ML-r²SCAN+rVV10 gives PbHgSrS<sub>4</sub> [P1] an E<sub>form</sub> of -0.87 eV/atom.

ML-r²SCAN+rVV10 predicts that AuAgRb<sub>2</sub>Se<sub>4</sub> [I-4] has an E<sub>form</sub> of -0.54 eV/atom.